Estimated by a model fitted to DFT

Q: What does surrogate r²SCAN+rVV10 give for cubic SrMnO3(100) on tetragonal Zr3GeO8(001)?
A: The separation work is 1.76 J m-2.

Task: estimate the surrogate r²SCAN+rVV10 result for orthorhombic PtGe2(101) on cubic NbO(100).
Answer: separation work 2.94 J m-2